Machine-learning estimates, not calculations

At the ML-predicted HSE06 level, a Mn_i interstitial beside a Si atom occupying a C site in 4H-SiC in P63mc (remark: shallow levels aren't counted) shows a transition level for +3/+2 relative to the VBM of 0.6 eV.